Surrogate-model predictions

Task: estimate the ML-r2SCAN result for Va_Y-mediated Na_Y diffusion in yttrium oxide fluoride (YOF) (space group R-3m) (rhombohedral, net charge -5).
Answer: migration barrier 2.55 eV